Calculated results with some random noise added

Calculations on a complex of S at an O site and a K atom at an interstitial site in α-quartz SiO2 with approximate HSE06 (remark: S_O–K_i(+1) is lower with its parts further apart; the host may rearrange around S_O–K_i(-1)) yield a thermodynamic charge transition level (+1/-1) from the valence band of 5.96 eV.
Calculations on the S_N-Y_Al complex in wurtzite AlN in P63mc with approximate HSE06 yield a pair binding energy for a Fermi level at the valence band's top of -0.59 eV.